Approximate values: calculated results with some random noise added.

For a nearest-neighbor Zn$_{\mathrm{Al}}$–Ge$_{\mathrm{Al}}$ pair in corundum (Al$_{2}$O$_{3}$) (remark: some electrons of Ge_Al–Zn_Al(-4) may be the host's own; Ge_Al–Zn_Al(-4) may not be converged; some electrons of Ge_Al(-3) may be the host's own), we find the approximate HSE06 complex binding energy for Ge$_{\mathrm{Al}}^{-3}$ + Zn$_{\mathrm{Al}}^{-1}$ ⇌ (Ge$_{\mathrm{Al}}$-Zn$_{\mathrm{Al}}$)$^{-4}$ (> 0 is attractive) to be about -0.68 eV.
Next is the La impurity in Al at T = 400 K, where approximate r2SCAN puts the E$_{seg}$,min at -2.23 eV.
With exchange and correlation described by approximate r²SCAN+rVV10 with HSE06 band edges, the VBO (film relative to the substrate) for P-4m2 CdZnTe$_{2}$(100) [zincblende (110)]/F-43m gallium nitride (110) is 0.8 eV.
If you need the complex binding energy for n-type limit, E$_{F}$ = E$_{c}$ (> 0 is attractive) for Ga on Si's site next to P on C's site in 4H-SiC (P63mc), approximate HSE06 gives 0.7 eV.
In the case of IrSn on 6H-SiC(0001) (remark: this method failed its lab check), the hole injection barrier from approximate r²SCAN with HSE06 band edges is 2.33 eV.
